Machine-learning estimates, not calculations

| Formula | Functional | Remark | Ideal work of separation [J/m2] |
|---|---|---|---|
| orthorhombic PtSi(101) covered by cubic Co2FeAl(111) | ML-r²SCAN+rVV10 | - | 4.28 |
| P4/mmm Ba2Nb5O9(001) on C2/m Ga4GeO8(001) | ML-r²SCAN+rVV10 | this method failed a lab check: work of separation | 1.48 |
| Pnma SrRuO3(010) on Pnma ZrGe(010) | ML-r²SCAN+rVV10 | - | 3.43 |
| Pm-3m ThRh3(111) on Pm-3m ZrIr3(111) | ML-r²SCAN+rVV10 | - | 4.79 |
| Mg(0001)/β-gallia-type Ga2O3(010) | ML-r²SCAN+rVV10 | this method failed a lab check: a work of adhesion's change between two substrates | 2.5 |
| monoclinic CuAl(001) covered by orthorhombic CuSe2(010) | ML-r²SCAN+rVV10 | - | 1.7 |
| cubic Ni3Ge(110) covered by orthorhombic WTe2(001) | ML-r²SCAN+rVV10 | - | 1.67 |
| tetragonal MnGa(001) covered by tetragonal MoO2(001) | ML-r²SCAN+rVV10 | - | 2.7 |
| cubic ErMg(111) covered by cubic PtSn2(111) | ML-r²SCAN+rVV10 | - | 2.57 |
| Pcca BiGaO3(001) on F-43m GaP(110) | ML-r²SCAN+rVV10 | - | 1.11 |
| hexagonal SrP(10-10) covered by cubic PbS(110) | ML-r²SCAN+rVV10 | - | 1 |
| hexagonal YCo5(0001) covered by cubic Ag(100) | ML-r²SCAN+rVV10 | - | 2.65 |